compound	space group	case	method	result
SrCaNi2O4	P3m1	-	ML-DFT-r2SCAN	maximum polar-mode LO frequency ω_LO 632 1/cm
orthorhombic Ag2BaGeSe2S2	Fmm2, no. 42	-	ML-r2SCAN+rVV10	⟨ω_ph⟩ 144 1/cm
monoclinic SiPt2Cu2	C2/m, no. 12	-	ML-DFT-r2SCAN	stiffness matrix element C13 150 GPa
monoclinic Au2Pd3Ba	C2/m, no. 12	-	ML-DFT-r2SCAN	DOS at E_F 0.369 per eV per atom
rhombohedral AlCo8Y3	R3m, no. 160	-	ML-DFT-r2SCAN	absorption cross section per unit volume of a small sphere in water from 700 to 1350 nm 4.26 μm²/μm³
tetragonal W3VNb2	P4/mmm, no. 123	-	ML-DFT-r2SCAN	Im ε_inter at ħω = 1.5 eV 25.0
Sc4RuGa3	P4/mmm	-	ML-DFT-r2SCAN	Im ε_inter at ħω = 0.75 eV 16.8
VInAsWO9	P212121	at 300 K	ML-DFT-r2SCAN	tunnelling contribution as a percentage of thermal conductivity 12.8
hexagonal Pd7Fe	P-6m2, no. 187	-	ML-DFT-r2SCAN	atomic volume 14.7 A^3/atom
tetragonal AgRu3	P4/nmm, no. 129	-	ML-DFT-r2SCAN	stiffness matrix element C11 444 GPa
InxGa1−xP (x = 0.1875)/InxGa1−xAs (x = 0.125) heterostructure on a (001) AlAs0.75P0.25 substrate	-	-	ML-HSE06 + SOC	estimated E_g(In0.125Ga0.875As) 1.10 eV
orthorhombic La4Ag4Nd3	Immm, no. 71	-	ML-DFT-r2SCAN	Im ε_inter at ħω = 1.25 eV 31.0